NaMnO(VO4) (P-1), at 300 K | ML-r²SCAN+U | lattice contribution to the thermal diffusivity: 1.55 mm²/s
CaLaCuAl2Si3O12(OH) (P21/m) | ML-DFT (r2SCAN) | crystallographic density Dx: 4.15 g/cc